Neural-network predictions (not calculations).

Compound, Space group, Case, Method, Remark, Result
Mg3HgTe4, P-43m, Rh on Te's site, ML-HSE06, further charges may be stable, transition level above valence band (+1/0) 0.7 eV
BaSi on GaAs(110), -, -, ML-r2SCAN, -, interface energy -0.6 J/m²
BaSnO3/Y0.5Bi0.5ScO3 interface grown on SrTiO3(001), -, -, an ML model of a dielectric-dependent hybrid with spin–orbit coupling, this method failed a lab check, hole barrier from the first layer into the second -1.8 eV
monolayer SnO supported on CuZn(110), -, -, ML-r²SCAN+rVV10, -, unrelaxed work of separation 0.9 J/m²